Machine-learning estimates, not calculations

cubic Pd(111)/orthorhombic InS(010)
functional: surrogate r²SCAN+rVV10
remark: this method failed a lab check: work of separation
work of separation: 2.3 J/m2

Pm-3m Ni3Si(111) on Pmmn TaNi3(001)
functional: surrogate r²SCAN+rVV10
work of separation: 4.9 J/m2

rhombohedral Y₂C(0001)/trigonal La₂O₂S(01-11)
functional: surrogate r²SCAN+rVV10
remark: this method failed a lab check: work of separation
work of separation: 1.2 J/m2

P4/mmm Sr2Nb5O9(001) on P21/m TiS3(001)
functional: surrogate r²SCAN+rVV10
remark: this method failed a lab check: work of separation
work of separation: 1.2 J/m2

P-421c Pd4Se(001) on P21/m ZrSe3(101)
functional: surrogate r²SCAN+rVV10
remark: this method failed a lab check: work of separation
work of separation: 1.8 J/m2

rhombohedral AlF₃(10-14)/orthorhombic ScAlO₃(100)
functional: surrogate r²SCAN+rVV10
work of separation: 2.7 J/m2

cubic NbN(100)/tetragonal NbP(101)
functional: surrogate r²SCAN+rVV10
work of separation: 2.5 J/m2

cubic Pd(110)/tetragonal W₅Si₃(110)
functional: surrogate r²SCAN+rVV10
work of separation: 4.8 J/m2

orthorhombic LaRh(001)/orthorhombic SnWO₄(010)
functional: surrogate r²SCAN+rVV10
remark: this method failed a lab check: work of separation
work of separation: 1.5 J/m2

hexagonal TaGe₂(0001)/orthorhombic IrSi(101)
functional: surrogate r²SCAN+rVV10
work of separation: 2.9 J/m2

RuAl(110) in contact with N-ended Ti₃AlN(001) (antiperovskite type)
functional: surrogate r²SCAN+rVV10
remark: this method has passed no lab check, and failed one on pairs that react
work of separation: 3.8 J/m2

Hf(0001) in contact with TiO₂(001) (brookite structure)
functional: surrogate r²SCAN+rVV10
remark: this method failed a lab check: a work of adhesion's change between two substrates
work of separation: 2.9 J/m2